Learned estimates of DFT results for possibly hypothetical materials (not first-principles results)

According to ML-r2SCAN, LaPd$_{2}$Sn$_{3}$ (No. 191) has a shear modulus of 32.5 GPa. At the ML-HSE06 level, Li$_{4}$As$_{2}$Se$_{6}$ (No. 64) shows an electronic permittivity of 6.28. At the ML-r2SCAN+rVV10 level, Pnnm InS(010) on P-3m1 MgAl2C2(0001) (remark: this method failed a lab check) shows a work of separation of 0.75 J/m². At the ML-r2SCAN level, a (100) slab of SrTm$_{2}$S$_{4}$ (No. 62) shows a surface energy of 0.70 J/m². At the ML-r2SCAN+rVV10 level, Cs$_{2}$Tl$_{2}$Se$_{3}$ (No. 47) shows an estimated band gap of 0.22 eV. At the ML-r2SCAN level, a (010) slab of Ba$_{5}$Sc$_{6}$O$_{14}$ (No. 36) shows a surface energy of 0.92 J/m². At the ML-r2SCAN level, a Vac$_\text{Ca}^{×}$ center in CaCu$_{3}$Si$_{2}$ (No. 74) (in the calcium-rich limit) shows a formation energy of 2.94 eV. According to ML-r2SCAN+U, a (210) slab of Mg$_{2}$HfV$_{2}$O$_{6}$ (No. 62) (from the bulk band edges) has an ionization energy of 3.11 eV. According to ML-r2SCAN, NiSO$_{3}$ (No. 62) has a static dielectric constant of 8.7. At the ML-r2SCAN level, Ba$_{2}$AcIrO$_{6}$ (No. 12) shows a static dielectric constant of 25.5. At the ML-r2SCAN+rVV10 level, amorphous Sb28As21S44Te7 (remark: a learned potential made the glass) shows a Young's modulus of 19.5 GPa. At the ML-r2SCAN level, Tb$_{5}$YN$_{4}$ (No. 147) (remark: 4f levels left out) shows an estimated band gap of 0.00 eV.